The numbers that follow are not calculations or measurements: all are machine-learned estimates of what the specified method would give. Some random noise has been added.

This section concerns the chlorine-zirconium pair (Cl_Ge–Zr_Ge) in diamond-cubic Ge, whose binding energy (positive if they attract) (between neutral defects) in ML-HSE06 is about 2.60 eV.
Checked the ML-HSE06 pair binding energy (positive = bound) for neutral pair from neutral constituents for a complex of a substitutional gallium impurity at the germanium site and a substitutional strontium impurity at the silicon site in zinc-blende SiGe (F-43m, ordered alloy structure) and got about 0.8 eV.
Method: ML-HSE06; property: binding energy of the complex (neutral defects, energy released on pairing); structure: a complex of interstitial iron and a bismuth substitutional in Si-I; value: about 0.00 eV.
For a vacant site bordered by four Ge in substitutional positions in diamond cubic Si (Fd-3m) with an interstitial palladium atom attached, ML-HSE06 gives the neutral-interstitial binding energy as 3.2 eV.
The ML-HSE06 prediction for the stepwise interstitial binding energy of a vacancy whose nearest neighbours include three S in Si-I with one aluminum atom in an interstitial position attached (remark: all defects neutral) is 2.9 eV.
If you need the pairing energy (positive = bound) for neutral defects for the Mo-B pair (Mo(Si)–B(i)) in Si, ML-HSE06 gives 3.1 eV.
For a system consisting of the complex formed when a single sodium interstitial joins a vacancy with three Se on neighbouring lattice sites in α-germanium, the ML-HSE06 interstitial trapping energy (energy before capture minus energy after, neutral charge states throughout) is 2.1 eV.
For reference, the ML-HSE06 association energy (neutral defects, positive if bound) for the antimony–strontium complex (SbSi–SrGe) in zinc-blende Si₀.₅Ge₀.₅ (ordered mixed crystal) is 1.64 eV.
This section concerns a W–Zr defect pair (W_Ge–Zr_Ge) in Ge (germanium), whose binding energy (positive if they attract) (between neutral defects) in ML-HSE06 is 1.6 eV.
For the complex formed by substitutional Pt and substitutional Se in germanium, ML-HSE06 gives the binding energy (positive if they attract) (between neutral defects) as 1.9 eV.
For the zinc interstitial held at a vacancy whose nearest neighbours include four Ga in α-germanium, we find the ML-HSE06 trap binding energy (last interstitial only, all species neutral, positive if trapped) to be 3.0 eV.
The value we adopt for the ML-HSE06 binding energy (positive if they attract) (between neutral defects) of a Pd–Zr defect pair (Pd(Si)–Zr(Si)) in zinc blende SiGe (F-43m, ordered alloy) is 1.22 eV.
For Cr on Ge's site next to interstitial Au in zinc-blende SiGe (F-43m, an ordered alloy), ML-HSE06 gives the Eb (positive means attraction) for neutral pair from neutral constituents as 1.1 eV.
The value we adopt for the ML-HSE06 interstitial-to-cluster binding energy of an interstitial copper atom attached to a vacancy with four Be on neighbouring lattice sites in diamond cubic Si (Fd-3m) (remark: all defects neutral) is 2.2 eV.
